All results below come from a machine-learned surrogate that estimates what the named method would give; none is a calculation or measurement. Some random noise has been added.

When a vacancy whose nearest neighbours include three P and one Al in Si (Fd-3m) (remark: all defects neutral) is treated with ML-predicted HSE06, the overall binding energy is 6.39 eV.
As for the defect in germanium made by adding one Ta atom in an interstitial position to the dopant-decorated vacancy SeV, the attachment energy (one extra neutral interstitial joining a neutral cluster, positive if bound) with ML-predicted HSE06 comes out at 2.99 eV.
[ML-predicted HSE06] The complex binding energy (sum of the two neutral formation energies minus that of the neutral pair) for SiGe (F-43m) with Pd at an interstitial site sitting right next to the Cr interstitial is 1.4 eV.
When the complex formed when interstitial H joins a dopant-vacancy complex of composition Zn3V in germanium (remark: all defects neutral) is treated with ML-predicted HSE06, the incremental interstitial binding energy is 2.1 eV.
Method: ML-predicted HSE06; property: interstitial-to-cluster binding energy; structure: a single In3V defect in germanium after capturing the Al interstitial (remark: all defects neutral); value: 2.5 eV.
Modelling N on the Si sublattice next to vanadium at an interstitial site in SiGe, ordered as zinc blende (the real alloy is random) with ML-predicted HSE06, one finds that the neutral-pair binding energy (positive when the pair is more stable than its separate neutral parts) is about 2.7 eV.
For the nearest-neighbour pair of a single Cu interstitial and W at an interstitial site in Si (remark: all defects neutral), we find the ML-predicted HSE06 defect-defect binding energy to be about 0.8 eV.
Checked the ML-predicted HSE06 interstitial detachment energy (cost of moving the added interstitial far from the cluster, all species neutral) for a cluster of three Sb substituted next to a vacancy in germanium with one Ru atom in an interstitial position attached and got 2.5 eV.
Modelling Re substituting for Ge paired with the C-on-Si substitution at nearest-neighbour distance in SiGe, ordered as zinc blende (the real alloy is random) with ML-predicted HSE06, one finds that the binding energy (neutral pair relative to its separate neutral parts, positive if bound) is about 0.5 eV.
Going by ML-predicted HSE06, the pairing energy (isolated neutral defects minus neutral pair, positive if bound) for the nearest-neighbour pair of Ru at a site normally held by Si and a vacant Ge site in SiGe, ordered as zinc blende (the real alloy is random) should be about 2.3 eV.
With exchange and correlation described by ML-predicted HSE06, the neutral-pair binding energy for Ta at an interstitial site and one Sn atom in place of a host Ge atom on neighbouring sites in SiGe, ordered as zinc blende (the real alloy is random) is 0.2 eV.
[ML-predicted HSE06] The pairing energy (isolated neutral defects minus neutral pair, positive if bound) for interstitial Al adjacent to substitutional Ag in Ge is 3.2 eV.
The ML-predicted HSE06 data give the binding energy of the added interstitial for the vacancy-dopant cluster Se4V in germanium with the F interstitial attached (remark: all defects neutral) as 1.0 eV.
For a system consisting of the Sb2B2V complex in Si, the ML-predicted HSE06 total neutral-cluster binding energy is 4.7 eV.
